These calculated values have been blurred a little, so none is exact

| Formula | Symmetry | System | Functional | Remark | Result |
|---|---|---|---|---|---|
| ZrHfO₄ | Pc | substitutional silicon impurity at the hafnium site paired with a native oxygen interstitial, alloy in an ordered configuration | approximate HSE | some electrons of Si_Hf–O_i(-4) may be the host's own; Si_Hf–O_i(-4) may not be converged; some electrons of Si_Hf(-2) may be the host's own | binding energy of the complex (energy cost of separating the pair) for Si(Hf) (q = -2) + Oᵢ (q = -2) → (Si(Hf)-Oᵢ) (q = -4) 0.28 eV |
| rhombohedral AlLaO₃ | R3̄c | substitutional calcium impurity at the lanthanum site paired with a substitutional silicon impurity at the aluminum site | approximate HSE | - | binding energy of the complex (energy cost of separating the pair) for Ca(La) (q = 0) + Si(Al) (q = +1) → (Ca(La)-Si(Al)) (q = +1) -0.4 eV |
| A-type La₂O₃ | - | substitutional nitrogen impurity at the oxygen site paired with a substitutional nitrogen impurity at the oxygen site | approximate HSE | the host may rearrange around N_O(+2); a level of N_O–N_O may be missing | binding energy of the complex (energy cost of separating the pair) for N(O) (q = 0) + N(O) (q = +2) → (N(O)-N(O)) (q = +2) 3.82 eV |
| zinc-blende ZnSe | F-43m | vacancy of Zn next to a vacancy of Zn | approximate HSE | v_Zn–v_Zn(0) can rearrange into a lower defect; the host may rearrange around v_Zn–v_Zn(0); v_Zn–v_Zn can rearrange into a lower defect; the host may rearrange around v_Zn(+1) | binding energy of the complex (energy cost of separating the pair) for p-type limit, EF = Ev 1.52 eV |
| diamond cubic Si | Fd-3m | S on Si's site next to interstitial O | approximate HSE | - | binding energy of the complex (energy cost of separating the pair) for S(Si) (q = +1) + Oᵢ (q = 0) → (S(Si)-Oᵢ) (q = +1) 0.97 eV |
| β-Ga₂O₃ | C2/m | substitutional indium impurity at the gallium site paired with a substitutional magnesium impurity at the gallium site | approximate HSE | - | binding energy of the complex (energy cost of separating the pair) for In(Ga) (q = 0) + Mg(Ga) (q = 0) → (In(Ga)-Mg(Ga)) (q = 0) -0.34 eV |
| B4 ZnO | - | substitutional fluorine impurity at the oxygen site paired with a substitutional sodium impurity at the zinc site | approximate HSE | a level of Na_Zn may be missing | binding energy of the complex (energy cost of separating the pair) for neutral pair from neutral constituents 3.36 eV |
| 2H-AlN | - | substitutional silicon impurity at the aluminum site paired with a native nitrogen interstitial | approximate HSE | - | binding energy of the complex (energy cost of separating the pair) for neutral pair from neutral constituents 3.73 eV |